Machine-learned estimates follow: all values approximate what the named method would give, and none is a calculation or measurement. Some random noise has been added.

The ML-estimated HSE06 data give the binding energy (positive if they attract) (between neutral defects) for a defect pair of boron in an interstitial position and a substitutional aluminum impurity in diamond-cubic Ge (Fd-3m) as 0.49 eV.
Within ML-estimated r²SCAN, the relaxed separation work for the copper(001)-on-B-ended titanium diboride (0001) (aluminium diboride type) interface carrying 11.4 Zr atoms per square nanometre (remark: not checked against measurements) comes to 3.34 J/m².
Our ML-estimated HSE06 estimate of the binding energy (positive if they attract) (between neutral defects) for the Cu-N pair (CuSi–NGe) in zinc-blende Si$_{0.5}$Ge$_{0.5}$ (alloy in an ordered configuration) is about 1.68 eV.
The ML-estimated HSE06 value of the pairing energy (positive = bound) for neutral pair from neutral constituents for a defect pair of Ga-site Ru and H at an interstitial site in CuAu-type In<sub>0.5</sub>Ga<sub>0.5</sub>As (an ordered alloy) is about 1.3 eV.
For a vacancy whose nearest neighbours include one As and three B in Ge, the vacancy-dopant cluster binding energy (amount by which the neutral cluster lies below all its isolated neutral parts) at the ML-estimated HSE06 level of theory is about 2.05 eV.
The best-site segregation energy (interface minus semiconductor interior) obtained with ML-estimated r²SCAN for an extra S atom between lattice sites located at the silicon(111)/Zr2Cu boundary (remark: an idealized interface) is -3.0 eV.
The short answer is that the ML-estimated r²SCAN bulk-to-interface segregation energy for C on the Si sublattice at the boundary between SiGe(110) and a film of gallium (remark: an idealized interface) is -0.8 eV.
The short answer is that the ML-estimated r2SCAN+rVV10 relaxed adhesion energy (work per area to split the interface, minimized over which surface keeps the impurity) for the palladium(111)/PdCoO2(01-12) (delafossite type) stack with H at an areal density of 11.6 nm^-2 between the layers (remark: this method has passed no lab check, and failed one on pairs that react) is 1.36 J/m².
